Estimated by a model fitted to DFT

hexagonal GaN, defect pair of the Na interstitial and the vanadium interstitial by ML-predicted HSE06 (remark: shallow levels aren't counted) => (0/+) defect level above the top of the valence band 3.11 eV
monoclinic ZrO2, Nb substituting for Zr adjacent to the Li interstitial by ML-estimated HSE06 (remark: shallow levels aren't counted) => (+1/0) level measured from the valence band maximum 4.12 eV
theta-Al2O3 (space group C2/m), As_O-V_O pair by ML-estimated HSE06 (remark: shallow levels aren't counted) => transition level above valence band (+2/+1) 1.81 eV
c-Si, single C interstitial and Ag on the Si sublattice on neighbouring sites by surrogate HSE06 (remark: shallow levels aren't counted) => transition level above valence band (0/-1) 0.63 eV
monoclinic HfO2 (space group P21/c), Ta substituting for Hf with Nb on the Hf sublattice as its nearest neighbour by ML-predicted HSE06 (remark: shallow levels aren't counted) => transition level above valence band (-1/-2) 5.38 eV
4H-SiC (space group P63mc), substitutional aluminum on the carbon sublattice paired with an O_i interstitial by ML-HSE06 (remark: shallow levels aren't counted) => E(+1/0) − E_VBM 1.5 eV
β-Si3N4 (space group P63/m), Be on Si's site next to Be on Si's site by ML-HSE06 (remark: shallow levels aren't counted) => position of the -1/-2 level above the VBM 1.36 eV
bixbyite In2O3, complex of fluorine replacing an oxygen atom and substitutional iron on the indium sublattice by surrogate HSE06 (remark: shallow levels aren't counted) => transition level for +1/0 relative to the VBM 1.87 eV
HfZrO4 (space group Pc), La on Zr's site next to interstitial N, an ordered alloy by ML-HSE06 (remark: shallow levels aren't counted) => ε(+2/+1) referenced to the valence band edge 1.39 eV
β-Ga2O3, one Nb atom in place of a host Ga atom paired with Zr substituting for Ga at nearest-neighbour distance by ML-predicted HSE06 (remark: shallow levels aren't counted) => transition level above valence band (+2/+1) 3.17 eV